Surrogate-model predictions

Formula & Method & Remark & Result \\
\hline
cubic SnF₃(100) on a tetragonal Ba₂CaWO₆(110) substrate & ML-predicted r2SCAN+rVV10 & - & work of separation (WoS) 1.51 J/m² \\
face-centered cubic Ac(110) on a cubic BP(110) substrate & ML-predicted r2SCAN+rVV10 & this method failed a lab check: work of separation & work of separation (WoS) 1.81 J/m² \\
hexagonal WC(101̄0) on an orthorhombic YGe(111) substrate & ML-predicted r2SCAN+rVV10 & - & work of separation (WoS) 2.9 J/m² \\
monoclinic CoGe(001) on a tetragonal W₂B(101) substrate & ML-predicted r2SCAN+rVV10 & - & work of separation (WoS) 4.78 J/m² \\
cubic RuAl(111) on a tetragonal ZrH₂(101) substrate & ML-predicted r2SCAN+rVV10 & - & work of separation (WoS) 3.46 J/m² \\
Fm-3m DyH2(110) on Pca21 HfO2(100) & ML-predicted r2SCAN+rVV10 & this method failed a lab check: work of separation & work of separation (WoS) 1.55 J/m² \\
orthorhombic P₂O₅(100) on a B3 AlSb(110) substrate & ML-predicted r2SCAN+rVV10 & - & work of separation (WoS) 0.25 J/m² \\
Pm-3m TiRu(110) on P63/mmc Mg(0001) & ML-predicted r2SCAN+rVV10 & - & work of separation (WoS) 2.83 J/m² \\
cubic CoGa(110) on a tetragonal NbRu(111) substrate & ML-predicted r2SCAN+rVV10 & - & work of separation (WoS) 4.14 J/m² \\
Fm-3m Cu(100) on Pmn21 Cu2CdGeS4(110) & ML-predicted r2SCAN+rVV10 & this method failed a lab check: work of separation & work of separation (WoS) 1.13 J/m² \\
hexagonal Mg(0001) on a cubic PbS(110) substrate & ML-predicted r2SCAN+rVV10 & this method failed a lab check: work of separation & work of separation (WoS) 0.76 J/m² \\
Cu3Au-type HfIr₃(110) on a tetragonal SnO₂(110) substrate & ML-predicted r2SCAN+rVV10 & this method failed a lab check: work of separation & work of separation (WoS) 2.31 J/m² \\
Be(0001) on MgF2(110) (rutile structure) & ML-predicted r2SCAN+rVV10 & this method failed a lab check: a work of adhesion's change between two substrates & interfacial cleavage energy 0.48 J/m² \\
orthorhombic LaInO₃(001) on an orthorhombic BaZnF₄(010) substrate & ML-predicted r2SCAN+rVV10 & - & work of separation (WoS) 1.09 J/m² \\
Ti(0001)–Y₂SiO₅(001) (X2 oxyorthosilicate type) interface & ML-predicted r2SCAN+rVV10 & this method failed a lab check: a work of adhesion's change between two substrates & interfacial cleavage energy 1.81 J/m² \\
I41/amd Mo2N(101) on Fm-3m Ag(111) & ML-predicted r2SCAN+rVV10 & - & work of separation (WoS) 2.86 J/m² \\
anti-ThCr2Si2-type La₂BiO₂(103) on a SnSe(100) (Pnma) substrate & ML-predicted r2SCAN+rVV10 & this method failed a lab check: work of separation & work of separation (WoS) 0.73 J/m² \\
orthorhombic RuSb₂(101) on a P-AuBr(001) substrate & ML-predicted r2SCAN+rVV10 & - & work of separation (WoS) 0.37 J/m² \\
P-6m2 WC(10-10) on Pnma ThS2(100) & ML-predicted r2SCAN+rVV10 & this method failed a lab check: work of separation & work of separation (WoS) 0.95 J/m² \\
orthorhombic ScGe₂(001) on a face-centered cubic Al(100) substrate & ML-predicted r2SCAN+rVV10 & - & work of separation (WoS) 1.86 J/m² \\
cubic V₃Sb(110) on a cubic BaZrO₃(110) substrate & ML-predicted r2SCAN+rVV10 & this method failed a lab check: work of separation & work of separation (WoS) 2.36 J/m² \\
orthorhombic TiSi(210) on a rhombohedral B(011̄2) substrate & ML-predicted r2SCAN+rVV10 & this method failed a lab check: work of separation & work of separation (WoS) 3.43 J/m² \\
hexagonal Mg(0001) on a tetragonal NbP(101) substrate & ML-predicted r2SCAN+rVV10 & - & work of separation (WoS) 2.1 J/m² \\
tetragonal Zr₂Ni(110) on a tetragonal SrTiN₂(001) substrate & ML-predicted r2SCAN+rVV10 & this method failed a lab check: work of separation & work of separation (WoS) 1.74 J/m² \\
hexagonal Ru(101̄1) on a β-DyH₂(111) substrate & ML-predicted r2SCAN+rVV10 & - & work of separation (WoS) 3.19 J/m² \\
orthorhombic ScGe₂(010) on a cubic HoTl(111) substrate & ML-predicted r2SCAN+rVV10 & - & work of separation (WoS) 2.25 J/m² \\
cubic YPd₃(110) on a hexagonal Ti₂AlC(0001) substrate & ML-predicted r2SCAN+rVV10 & - & work of separation (WoS) 4.31 J/m² \\
tetragonal Cr₅B₃(112) on a hexagonal Pr(0001) substrate & ML-predicted r2SCAN+rVV10 & - & work of separation (WoS) 3.49 J/m² \\
Pbcn W2C(111) on Cmmm CdUO4(010) & ML-predicted r2SCAN+rVV10 & this method failed a lab check: work of separation & work of separation (WoS) 2.47 J/m² \\
rhombohedral Zr₃O(101̄1) on a 3C-Ag(110) substrate & ML-predicted r2SCAN+rVV10 & - & work of separation (WoS) 2.53 J/m² \\
Pm-3m ScPd3(100) on P4/mmm FeNi(101) & ML-predicted r2SCAN+rVV10 & - & work of separation (WoS) 3.59 J/m² \\
trigonal Ni₂In₃(011̄1) on a tetragonal Ni₃P(110) substrate & ML-predicted r2SCAN+rVV10 & - & work of separation (WoS) 2.66 J/m² \\